# Estimates from a network trained on simulations (not first-principles results)

* BaY3Bi2Au3 (Pm-3m): ML-DFT-r2SCAN plasma frequency 2.86 eV
* Mg2CuNiP2 (P-6m2): ML-DFT-r2SCAN plasma frequency 4.34 eV
* MgPt2Cu5 (I4/mmm): ML-DFT-r2SCAN plasma frequency 6.00 eV
* Ta6Ga2C (Cc): ML-DFT-r2SCAN plasma frequency 2.60 eV
* TlSb (I4/mcm): ML-r2SCAN+rVV10 plasma frequency 3.97 eV
* Ti3C2Sb (P63/mmc): ML-DFT-r2SCAN plasma frequency 4.65 eV
* Lu4CrCo3Ge4 (P-6m2): ML-r2SCAN, from the Fermi surface mean plasma frequency 2.16 eV
* RbTi2Ni4Mo4P10 (Cmcm): ML-DFT-r2SCAN plasma frequency 2.06 eV
* Ta6TiB6Os2Ru15 (P1): ML-DFT-r2SCAN plasma frequency 2.12 eV
* SiNi8SnP (R3m): ML-DFT-r2SCAN plasma frequency 3.56 eV
* WNbMn4 (P-3m1): ML-DFT-r2SCAN plasma frequency 1.53 eV
* Hf12ZrZn4Rh7Au14 (P4/nmm): ML-DFT-r2SCAN plasma frequency 3.37 eV
* Sr3LaAl6Fe (Pmm2): ML-DFT-r2SCAN plasma frequency 2.11 eV
* Mn4Al2Cu7SiPt6 (Immm): ML-DFT-r2SCAN plasma frequency 3.83 eV
* Hf6CrTe2 (P-62m): ML-DFT-r2SCAN plasma frequency 2.39 eV
* ZnPd6Zr (P6/mmm): ML-DFT-r2SCAN plasma frequency 3.96 eV